formula; symmetry; theory; remark; result
orthorhombic O₃Zn(001); Imma, #74; ML-DFT (r2SCAN); -; γ_surf 0.43 J m⁻²
orthorhombic PdSeY₂; Cmcm, #63; ML-hybrid DFT (HSE06); -; predicted energy gap 0.00 eV
Ag₀.₁₆Te₀.₃Se₀.₅₄ glass; -; ML-r²SCAN+rVV10; a learned potential made the glass; ΔE_form 0.07 eV/atom
β-Al0.75In0.5Ga0.75O3/β-Al1.25Ga0.75O3 on β-Al0.75In0.25GaO3(001); -; an ML model of a dielectric-dependent hybrid + spin-orbit coupling; this method failed a lab check; barrier height for holes going from the first layer to the second layer 0.34 eV
a-SiO₂ with a largely disordered LaW overlayer; -; ML-DFT (r2SCAN); "a learned potential made the glass; this method failed a lab check"; gate electrode EWF 2.97 eV
LaSe on AlGaSb2(110); -; ML-DFT (r2SCAN); -; γ_int 0.32 J m⁻²
Hf₀.₃₅Al₀.₃₆Ta₀.₂₉O₁.₉₆₅ glass; -; ML-r²SCAN+rVV10; a learned potential made the glass; ΔE_form -3.34 eV/atom
Rb10O3Br4; I4/mmm; ML-r²SCAN+rVV10; -; predicted energy gap 0.86 eV